Estimates for ideal, clean interfaces

| Compound | Method | Remark | Ideal work of separation (W_sep) [J m-2] |
|---|---|---|---|
| Zr₂Ni (211) on Cu₂ZnSiS₄ (010) | estimated r2SCAN+rVV10 | this method failed a lab check: work of separation | 2 |